- Sc3Cu11PPd (I4/mmm): ML-r²SCAN electrical resistivity at 300 K 19.3 μΩ cm
- amorphous SiO2/HfO2 with an oxide layer of 75% Ge and 25% Pr: ML-r²SCAN (remark: a learned potential made the glass; this method failed a lab check; the HfO2 is largely crystalline) threshold voltage shift -0.215 V
- monoclinic NaZnPO4 (P2_1/c, monoclinic), carbon atom occupying an oxygen lattice site (C_O), defect formation energy minimized over growth conditions: ML-r²SCAN with HSE06 band edges (remark: further charges may be stable) defect formation energy at mid-gap 4.40 eV
- Ga0.5In0.5As/Al0.6875In0.3125As, strained to In0.25Al0.75As0.75Sb0.25 (001): ML-HSE06+SOC (remark: this method failed a lab check) valence band offset of In0.5Ga0.5As with respect to In0.3125Al0.6875As 0.30 eV
- amorphous SiO2/HfO2 with a mixed-oxide dipole layer (75% Ag, 25% Hg): ML-r²SCAN (remark: a learned potential made the glass; this method failed a lab check; the HfO2 is largely crystalline) threshold voltage shift -0.882 V
- Ti0.8Y0.2O1.9/Si: ML-r²SCAN with hybrid band edges (remark: a learned potential made the glass; this method failed a lab check) ΔEc (Ti0.8Y0.2O1.9 relative to Si) 0.26 eV
- amorphous Ta10Ga8Te50Se32: ML-r²SCAN+rVV10 (remark: a learned potential made the glass) formation energy -0.22 eV atom⁻¹
- Co7Zn (P42/nmc), (001) surface: ML-RPBE RPBE-calculated carbon adsorption energy ΔE_C* 1.99 eV
- film of Cu(100) (Fm-3m) on Sr4As2O(001) (I4/mmm): ML-r²SCAN+rVV10 (remark: this method failed a lab check) work of separation (WoS) 1.22 J m⁻²
- CuAu(101) coating on HfO2(001) (tetragonal zirconia structure): ML-r²SCAN+rVV10 (remark: this method failed a lab check) interfacial cleavage energy 0.78 J m⁻²
- trigonal Co2ZnGe2 (P-3m1, trigonal): ML-r²SCAN predicted energy gap 0.00 eV
- orthorhombic YRuPd2B (Pnn2, orthorhombic): ML-r²SCAN ħω_p 2.70 eV
- rhombohedral Tl2BiInCl6 (R3, rhombohedral), 300 K: ML-r²SCAN+rVV10 kL (no isotope scattering) 0.306 W/m·K
- Pd(100) (Fm-3m) deposited on NdSF(001) (P4/nmm): ML-r²SCAN+rVV10 with HSE06 band edges (remark: this method failed a lab check; 4f levels left out) n-type barrier height 0.01 eV
- tetragonal Ca3Cu17O20 (P-4, tetragonal): ML-r²SCAN directionally averaged lattice thermal conductivity κl at 300 K for a monoisotopic composition (Peierls–Boltzmann equation, r2SCAN) 5.4 W/m·K
- CoSb2-type IrN2, hydrogen in an interstitial position (H_i): an ML model of the study of a defect (r²SCAN, against HSE06's band edges) (remark: further charges may be stable) defect formation energy (DFE) with EF at the center of the band gap, under defect-favoring growth conditions 2.79 eV
- Fm-3m Xe(110) on Pnna SnWO4(010): ML-r²SCAN+rVV10 with HSE06 band edges valence band offset of Xe with respect to SnWO4 -2.64 eV
- amorphous SiO2/HfO2 with an oxide layer of 75% Ho and 25% Al: ML-r²SCAN (remark: a learned potential made the glass; this method failed a lab check; the HfO2 is largely crystalline) threshold voltage shift -0.263 V
- film of PdTe2(0001) (P-3m1) on AlN(0001)B (P6_3mc), fit 2: ML-r²SCAN+rVV10 (remark: this method failed a lab check) work of separation (WoS) 1.06 J m⁻²
- PdCu/4H-SiC(0001) metal-semiconductor junction: ML-r²SCAN with HSE06 band edges (remark: this method failed a lab check) n-type barrier height 1.57 eV
- Na on InAlP2(001): ML-r²SCAN interface energy -0.46 J m⁻²
- tetragonal Sn (I4_1/amd, tetragonal), dilute Pt impurity: ML-r²SCAN solution enthalpy referenced to the pure solute element -0.53 eV
- R-3m KPrTe2(10-14) on Pm-3m Ti3InN(100): ML-r²SCAN+rVV10 (remark: this method failed a lab check) work of separation (WoS) 1.28 J m⁻²
- Mg0.8Al0.2O1.1/InGaAs2: ML-r²SCAN with hybrid band edges (remark: a learned potential made the glass; this method failed a lab check) ΔEc (Mg0.8Al0.2O1.1 relative to InGaAs2) 2.45 eV